# Estimates from a network trained on simulations for materials that may not exist (not calculations)

With ML-HSE06, we obtain for V₂Ni₂AgNaO₈ in #11 a predicted band gap of 3.72 eV.

Calculations on PaSr₂Na₃Se₆ in #12 with ML-HSE06 yield a predicted band gap of 2.85 eV.

Calculations on CuHoTeS in #6 with ML-HSE06 (remark: 4f levels left out) yield a predicted band gap of 1.28 eV.

Calculations on In₂Cu₈Al in #12 with ML-HSE06 yield a predicted band gap of 0.00 eV.

Calculations on HfBa₃O₅ in #130 with an ML model of an optimally tuned hybrid with spin-orbit coupling yield a predicted band gap of 5.32 eV.

Calculations on WRhTaZr₃ in #229 with ML-HSE06 yield a predicted band gap of 0.00 eV.

Calculations on BaPa2O6 in P-31m with ML-HSE06 yield a predicted band gap of 5.26 eV.

Calculations on Cu₆Pd₈O₁₉ in #47 with ML-HSE06 yield a predicted band gap of 0.00 eV.

With ML-HSE06, we obtain for Fe₁₂Si₃Ni₂₇As₁₀ in #225 a predicted band gap of 0.00 eV.

Calculations on Al₂MgC₃ in #186 with ML-HSE06 yield a predicted band gap of 1.60 eV.

With ML-HSE06, we obtain for NbS₅ in #63 a predicted band gap of 0.00 eV.

With ML-HSE06, we obtain for InYTl₂Cl₆ in #146 a predicted band gap of 3.83 eV.

With ML-HSE06, we obtain for RbRa6Te3AuSe10 in C2/c a predicted band gap of 1.53 eV.

With ML-HSE06, we obtain for MoSr₄O₆ in #15 a predicted band gap of 1.66 eV.

Calculations on MoZnHg₇Mg₇Te₈S₈ in #6 with ML-HSE06 yield a predicted band gap of 0.45 eV.

With ML-HSE06, we obtain for PtGe₂O₆ in #146 a predicted band gap of 3.41 eV.

Calculations on MoK₂F₈ in #62 with ML-HSE06 yield a predicted band gap of 4.22 eV.

With ML-HSE06, we obtain for Th₅Rb₆Cs₄Cl₃₀ in #60 a predicted band gap of 5.61 eV.

With ML-HSE06, we obtain for C₃₂H₂₈Al₃N₆O₁₀ in #2 a predicted band gap of 3.01 eV.

With ML-HSE06, we obtain for C₁₂H₁₅VFN in #4 a predicted band gap of 3.47 eV.

With ML-HSE06, we obtain for Na₂(HPO₃F)₂·5H₂O in #15 a predicted band gap of 7.41 eV.

With ML-G0W0 with spin-orbit coupling, we obtain for GaZnAgTe₃ in #20 a predicted band gap of 1.34 eV.

With ML-HSE06, we obtain for ZnSi₂HgSb₂N₂ in #2 a predicted band gap of 0.08 eV.

Calculations on SnSrNaSe in #216 with ML-DD-r²SCANH with spin-orbit coupling yield a predicted band gap of 1.01 eV.

With ML-G0W0 with spin-orbit coupling, we obtain for VCuLi₂S₄ in #10 a predicted band gap of 0.42 eV.

With ML-HSE06, we obtain for Cs24Cu4RhO7 in P1 a predicted band gap of 0.00 eV.

With ML-HSE06, we obtain for Sb₂AuF₆ in #2 a predicted band gap of 2.23 eV.

Calculations on Ca3CuPd2F12 in P21/c with ML-HSE06 yield a predicted band gap of 3.44 eV.

With ML-HSE06, we obtain for Cu₂As₂H₂₆C₁₉N₄O₁₉ in #15 a predicted band gap of 3.79 eV.

Calculations on (PH4)2NbOF5 in C2/c with ML-HSE06 yield a predicted band gap of 4.76 eV.

With an ML model of an optimally tuned hybrid with spin-orbit coupling, we obtain for CuLi₃Cl₄ in #31 a predicted band gap of 6.56 eV.

Calculations on V₂Bi₄NaRbO₁₂ in #1 with ML-G0W0 with spin-orbit coupling yield a predicted band gap of 4.24 eV.